Properties predicted by machine learning for real and hypothetical materials (not first-principles results).

Q: What does ML-r²SCAN give for Ca$_9$SiPbWN$_{10}$ (space group P6$_3$)?
A: The e⁻ polaron eff. mass is 2.5 m0.

Task: estimate the ML-r2SCAN+rVV10 and r2SCAN result for ZrBa$_2$Se$_4$ (space group I4/mmm).
Answer: e⁻ polaron eff. mass 0.40 m0

Q: What does ML-r²SCAN give for Sc$_3$GdO$_6$ (space group P6$_3$/m)?
A: The e⁻ polaron eff. mass is 2.9 m0.

Q: What does ML-r²SCAN give for Sn3Se2NClO6 (space group C2/c)?
A: The e⁻ polaron eff. mass is 2.5 m0.

Task: estimate the ML-r2SCAN+rVV10 and r2SCAN result for InCoSeS (space group Cc).
Answer: e⁻ polaron eff. mass 1.1 m0

Q: What does ML-r2SCAN+rVV10 and r2SCAN give for SnInAgSe$_4$ (space group P$\bar{1}$)?
A: The e⁻ polaron eff. mass is 0.17 m0.

Task: estimate the ML-r2SCAN+rVV10 and r2SCAN result for YLiGeSe$_4$ (space group I$\bar{4}$).
Answer: e⁻ polaron eff. mass 1.2 m0

Task: estimate the ML-r2SCAN+rVV10 and r2SCAN result for Mg4Te3O (space group Pmm2).
Answer: e⁻ polaron eff. mass 0.30 m0

Task: estimate the ML-r²SCAN result for ZnIn2F8 (space group C2/c).
Answer: e⁻ polaron eff. mass 1.1 m0

Q: What does ML-r²SCAN give for Sr5(AsO4)3F (space group P63/m)?
A: The e⁻ polaron eff. mass is 0.9 m0.

Task: estimate the ML-r²SCAN result for Sr3CaHf4O12 (space group Pm).
Answer: e⁻ polaron eff. mass 1.3 m0

Q: What does ML-r²SCAN give for Sr2LaInO5 (space group Cmc21)?
A: The e⁻ polaron eff. mass is 0.6 m0.

Q: What does ML-r2SCAN+rVV10 and r2SCAN give for Zn$_5$Sb$_2$Te$_2$Se$_6$ (space group P$\bar{1}$)?
A: The e⁻ polaron eff. mass is 0.5 m0.

Q: What does ML-r²SCAN give for CrPS (space group Pca2$_1$)?
A: The e⁻ polaron eff. mass is 1.2 m0.

Task: estimate the ML-r²SCAN result for CuPuSmKS$_4$ (space group Cmcm).
Answer: e⁻ polaron eff. mass 2.8 m0

Q: What does ML-r²SCAN give for Pr$_3$Ge$_2$O$_7$Cl$_3$ (space group P2$_1$)?
A: The e⁻ polaron eff. mass is 1.2 m0.

Q: What does ML-r²SCAN give for ScCaAgF$_6$ (space group P$\bar{3}$1c)?
A: The e⁻ polaron eff. mass is 1.8 m0.

Task: estimate the ML-r²SCAN result for Ag$_2$GeCl$_6$ (space group P2$_1$/c).
Answer: e⁻ polaron eff. mass 0.9 m0

Task: estimate the ML-r²SCAN result for BaCu2O2 (space group I41/amd).
Answer: e⁻ polaron eff. mass 0.7 m0

Q: What does ML-r2SCAN+rVV10 and r2SCAN give for tetragonal Sn₂CdBeP₄ (space group I4̄)?
A: The e⁻ polaron eff. mass is 0.18 m0.

Q: What does ML-r²SCAN give for In$_2$Pd$_2$O$_7$ (space group C2)?
A: The e⁻ polaron eff. mass is 1.8 m0.

Task: estimate the ML-r²SCAN result for Sc$_2$K$_2$Sb$_2$O$_7$ (space group P$\bar{3}$m1).
Answer: e⁻ polaron eff. mass 1.5 m0

Q: What does ML-r2SCAN+rVV10 and r2SCAN give for Ca$_3$SbCl$_3$ (space group Pm$\bar{3}$m)?
A: The e⁻ polaron eff. mass is 0.7 m0.

Task: estimate the ML-r2SCAN+rVV10 and r2SCAN result for YCuSe$_2$ (space group Pnma).
Answer: e⁻ polaron eff. mass 1.0 m0

Q: What does ML-r2SCAN+rVV10 and r2SCAN give for RaBa$_7$TeS$_7$O$_{16}$ (space group P$\bar{4}$2$_1$m)?
A: The e⁻ polaron eff. mass is 3.0 m0.

Q: What does ML-r²SCAN give for ordered Ca$_2$Ge$_{0.5}$Si$_{0.5}$ (space group R$\bar{3}$m)?
A: The e⁻ polaron eff. mass is 0.40 m0.

Task: estimate the ML-r²SCAN result for ordered Mg$_{0.6}$Hg$_{0.4}$S (space group P2$_1$/c).
Answer: e⁻ polaron eff. mass 0.32 m0

Task: estimate the ML-r²SCAN result for SmKSb$_4$O$_{12}$ (space group Ima2).
Answer: e⁻ polaron eff. mass 0.6 m0

Task: estimate the ML-r²SCAN result for In$_2$NiF$_8$ (space group C2/m).
Answer: e⁻ polaron eff. mass 1.0 m0

Q: What does ML-r²SCAN give for Cu2ZnSiF2Se2 (space group Fmm2)?
A: The e⁻ polaron eff. mass is 0.4 m0.

Task: estimate the ML-r2SCAN+rVV10 and r2SCAN result for Zn$_3$Te$_2$Po (space group Cc).
Answer: e⁻ polaron eff. mass 0.09 m0

Task: estimate the ML-r²SCAN result for Ba24TiMo7O48 (space group P1).
Answer: e⁻ polaron eff. mass 9 m0